LaTa6Mo2C8 in P-1
functional: ML-DFT-r2SCAN
Θ_D: 511 K

Ti8WSnC8As2 in P-6m2, hexagonal
functional: ML-DFT-r2SCAN
Θ_D: 596 K

La2Au4GeAl3 in P-4m2, tetragonal
functional: ML-DFT-r2SCAN
Θ_D: 240 K

La5Sb4F in Immm, orthorhombic
functional: ML-DFT-r2SCAN
Θ_D: 232 K

Th3Co2Ge3 in Cmcm
functional: ML-DFT-r2SCAN
Θ_D: 277 K

Ca2MgPtAl3Ge2 in Amm2, orthorhombic
functional: ML-DFT-r2SCAN
Θ_D: 403 K

Sr2TiSnO6 in Fm-3m, cubic
functional: ML-DFT-r2SCAN
Θ_D: 615 K

Mn3ScCr2(PO4)6 in P1, triclinic
functional: ML-r2SCAN+U
Θ_D: 550 K

Bi2NiZn3 in Pmm2
functional: ML-DFT-r2SCAN
Θ_D: 200 K

Ge5In4As in P4/mmm, tetragonal
functional: ML-DFT-r2SCAN
Θ_D: 202 K

CuAl6Zn2 in P-62m, hexagonal
functional: ML-DFT-r2SCAN
Θ_D: 390 K

Mg2Pt3GaAl4 in P-4m2, tetragonal
functional: ML-DFT-r2SCAN
Θ_D: 240 K

Sr4Ca2ZnIr in P-3m1, trigonal
functional: ML-r2SCAN+rVV10
Θ_D: 158 K

Ba3SeP3 in P21/c, monoclinic
functional: ML-r2SCAN+rVV10
Θ_D: 227 K

LaCa2Cu in Cmcm, orthorhombic
functional: ML-DFT-r2SCAN
Θ_D: 194 K

Sc2(SeS4)3 in P21/c
functional: ML-DFT-r2SCAN
Θ_D: 230 K

Ti4MoRu3 in P4/mmm, tetragonal
functional: ML-DFT-r2SCAN
Θ_D: 457 K

Er3Au3Ir8 in Immm, orthorhombic
functional: ML-DFT-r2SCAN
Θ_D: 264 K

Sc3RuGa3In2 in P-62m, hexagonal
functional: ML-DFT-r2SCAN
Θ_D: 326 K

LaY3Nb2 in P4/mmm, tetragonal
functional: ML-DFT-r2SCAN
Θ_D: 218 K

SrVF5 in P21/c, monoclinic
functional: ML-r2SCAN+U
Θ_D: 377 K

VRuSe2 in I-42d, tetragonal
functional: ML-DFT-r2SCAN
Θ_D: 233 K

PbMn4O8 in R-3m
functional: ML-r2SCAN+U
Θ_D: 408 K

Sr8In40Co7Ru in P-43m
functional: ML-DFT-r2SCAN
Θ_D: 226 K